Output of a DFT surrogate for materials that may not exist.

rhombohedral Al(NH3)Br3 (#160) / ML-DFT-r2SCAN / clamped-ion dielectric permittivity ε(∞): 2.86
hexagonal B6O3N4 (#176) / ML-DFT-r2SCAN / clamped-ion dielectric permittivity ε(∞): 3.08
monoclinic Ba3O2(O2) (#12) / ML-DFT-HSE06 / clamped-ion dielectric permittivity ε(∞): 3.55
trigonal AlGeP (#156) / ML-DFT-HSE06 / clamped-ion dielectric permittivity ε(∞): 9.6
CuMgVO4 (P-1) / ML-DFT-r2SCAN / clamped-ion dielectric permittivity ε(∞): 5.13
monoclinic RaCd2Sn2Te3Se2 (#9) / ML-DFT-r2SCAN / ε∞ (r2SCAN): 9.5
tetragonal TaP4O8F (#99) / ML-DFT-HSE06 / clamped-ion dielectric permittivity ε(∞): 2.78
hexagonal Fe(OH)3 (#176) / ML-DFT-r2SCAN / clamped-ion dielectric permittivity ε(∞): 3.77